Values estimated by a neural network.

Calculations on the CuPd (110)/ruthenium diboride (210) (ruthenium diboride structure) interface with ML-r²SCAN+rVV10 (remark: this method failed a lab check) yield a work of separation of 3.43 J/m².
With ML-r²SCAN+rVV10, we obtain for CsHg2Sb3Cl14 [P21] a predicted band gap of 2.94 eV.
Calculations on B-site Ge in K3BAs2 [C2/c] with ML-DD-RSH-CAM (remark: further charges may be stable) yield a transition level above valence band (+1/0) of 0.92 eV.
With ML-r²SCAN, we obtain for KAcHfO4 [I4mm] a bulk modulus of 112 GPa.
Calculations on Ga4Se9Si14Te73 glass with ML-r²SCAN+D3 (remark: a learned potential made the glass) yield a formation energy of -0.01 eV/atom.
Calculations on a neutral vacant Se site in Li9AsP2Se12 [Cm] (selenium-rich environment) with ML-r²SCAN yield a formation energy of 0.68 eV.
With ML-r²SCAN, we obtain for Mg3Cu5Ag5P3 [I-4m2] a plasma frequency of 3.69 eV.
With an ML model of the study of adsorption in HSE06 (starting from r²SCAN's structures), we obtain for the (110) surface of Ti3MnO [Pm-3m] an adsorption energy of F by HSE06 of -2.74 eV.
Calculations on Se92Te8 glass with ML-r²SCAN with HSE06's shift (remark: a learned potential made the glass; this method failed a lab check) yield a predicted Tauc gap of 1.29 eV.
With ML-r²SCAN, we obtain for Ni3(PO4)2 (trinickel bis(orthophosphate)) [P-1] a hole mass of 8.2 m_e.
Calculations on CuMnO3(110) [C2221] (from the bulk band edges) with ML-HSE06 yield an ionization energy of 7.41 eV.
With ML-r²SCAN+rVV10 with HSE06 band edges, we obtain for In on the Ga site in Sr2GaInS5 [Cmc21] (remark: further charges may be stable) a transition level above valence band (+1/0) of 0.29 eV.